# Machine-learning estimates for real and hypothetical materials (not first-principles results)

ML-r2SCAN run on NaBa2ReN4 (P2_1/m, monoclinic), (100)-oriented surface finished: ionization potential = 2.92 eV
ML-r²SCAN with HSE06 band edges run on SrZnO2 (Pnma, orthorhombic), F replacing O, in the growth limit that most favours this defect (remark: further charges may be stable) finished: formation energy with Fermi level in mid gap = 0.09 eV
ML-G0W0 with spin-orbit coupling run on TlAgS (Pnma, orthorhombic) finished: predicted band gap = 1.05 eV
ML-r²SCAN+rVV10 run on I41/amd Sn(100) on Fm-3m Rh(110) (remark: this method failed a lab check) finished: work of separation = 3.81 J/m²
ML-r2SCAN run on MgTiZn2 (Fm-3m, cubic), (331)-oriented surface finished: work function = 4.01 eV
ML-r²SCAN+rVV10 run on Si15H28C5N4O6 (P1) finished: mean electron effective mass = 1.96 electron masses
ML-r²SCAN+rVV10 with HSE06 band edges run on cubic cadmium telluride (110) covered by orthorhombic chromium sulfide bromide (001) finished: valence offset (film less substrate) = -1.33 eV
ML-r2SCAN run on La2ZrGaSnRh (P-4m2, tetragonal) finished: resistivity at 300 K = 102 μΩ cm
an ML model of a dielectric-dependent hybrid+SOC run on β-Al0.25Ga1.75O3/β-Al1.25In0.25Ga0.5O3 on β-AlGaO3(−201) (remark: this method failed a lab check) finished: hole barrier from the first layer into the second = 0.04 eV
ML-r2SCAN run on Sc2Zr4ZnHf (P4/mmm, tetragonal) finished: formation energy = -0.02 eV per atom
ML-r²SCAN+rVV10 with HSE06 band edges run on β-Ba2TiO4 (001) covered by rhombohedral RbHoSe2 (0001) (remark: 4f levels left out) finished: valence offset (film less substrate) = 2.29 eV
ML-r2SCAN run on ZrNb2C3 (P-3m1) finished: plasma energy in r2SCAN = 5.55 eV
ML-HSE06+SOC run on gallium arsenide/In0.625Ga0.375P heterojunction on a (110) Ge substrate (remark: this method failed a lab check) finished: hole barrier from the first layer into the second = 0.39 eV
ML-HSE06 run on Be15HoS16 (I-43m, cubic) (remark: 4f levels left out) finished: predicted band gap = 0.29 eV
ML-evGW0 run on CdSc4Hf(VO4)6 (Cm, monoclinic) finished: predicted band gap = 5.24 eV
ML-r²SCAN+rVV10 run on NH4InI3 (Pmm2, orthorhombic), (010)-oriented surface finished: surface energy = 0.16 J/m²
ML-r²SCAN+rVV10 run on amorphous Si77Sr13B10 oxynitride with 8% N (remark: a learned potential made the glass) finished: density = 2.61 g/cm³
ML-HSE06+SOC run on silicon/Al0.5Ga0.5As0.5P0.4375Sb0.0625 heterojunction on a (110) Ge substrate (remark: this method failed a lab check) finished: electron barrier from the first layer into the second = 0.58 eV
ML-r²SCAN+rVV10 run on MoO3 (P2_1/m, monoclinic), (102)-oriented surface finished: surface energy = 0.37 J/m²
ML-r²SCAN+rVV10 with HSE06 band edges run on purple plague (111)/α-In2Se3 monolayer (tetrahedral indium down) (remark: this method failed a lab check) finished: electron barrier = 0.15 eV
ML-r²SCAN+U run on H4Fe2O5 (P-3m1, trigonal) finished: mean electron effective mass = 9.1 electron masses
ML-r2SCAN run on Sc5TaC3O3 (C2, monoclinic) finished: predicted band gap = 0.00 eV
ML-r²SCAN+rVV10 run on LiGaSe2 (Pmc2_1, orthorhombic), (010)-oriented surface finished: surface energy = 0.36 J/m²
ML-r²SCAN with hybrid band edges run on amorphous Si0.8B0.2O1.38N0.35 on 4H-SiC (remark: a learned potential made the glass; this method failed a lab check) finished: electron barrier = 2.97 eV